Estimates, from a fitted model

# ML-estimated energy gap [electronvolts]; ML-estimated enthalpy of formation [eV/atom]; ML-estimated H_V [GPa]; ML-estimated temperature of fusion [K]; ML-estimated Debye temperature Θ_D [kelvins]
Na0.4YSiAg0.6S4: 2.91 -1.38 3.5 1300 296
FeHfSbO6: 2.37 -2.39 11 1800 521
CsMg2BiCl2O3: 4.25 -2.17 2.4 1200 224
Cu0.78In0.33Ga0.67Se2: 1.40 -0.58 2.6 1200 238
CdKBr3: 4.05 -1.48 0.40 700 155
Ag2H8C16I2O2: 1.95 0.04 2.3 630 196
PrH0.06Br2.94: 4.66 -2.27 0.78 940 168
Ca3Al2As4: 1.59 -1.06 4.6 1700 317
Mg2AlAgS4: 3.52 -1.31 2.5 1400 310
BaNb2V2O11: 2.09 -2.80 5.1 1600 378
Ca2DyTaO6: 4.56 -3.50 8 2600 464
Sn0.3Ge0.7Se: 1.00 -0.34 1.0 820 203
TiAlAgS4: 1.05 -1.15 2.7 1200 293
CrO6Y3: 3.22 -3.56 11 2600 528
AlCrO3: 3.65 -2.91 22 2400 819
Cu2.07Zn1.06Ge0.8342Sn0.0258Si0.1Se4: 1.43 -0.45 3.1 1100 267